Estimates for ideal, clean interfaces

{"compound": "F-43m ErAuSn(110)/Fm-3m CaF2(110) junction", "method": "estimated r2SCAN+rVV10", "interfacial work of separation [J m⁻²]": 0.96}
{"compound": "F-43m TiNiSn(100) on P63mc InN(11-20)", "method": "estimated r2SCAN+rVV10", "interfacial work of separation [J m⁻²]": 3.01}
{"compound": "Im-3m Nb(110)/P2_13 OsSi(100) junction", "method": "estimated r2SCAN+rVV10", "remark": "this method failed a lab check: work of separation", "interfacial work of separation [J m⁻²]": 5.25}
{"compound": "Pnma FeB(001)/P4_2/mnm GeO2(100) junction", "method": "estimated r2SCAN+rVV10", "remark": "this method failed a lab check: work of separation", "interfacial work of separation [J m⁻²]": 1.43}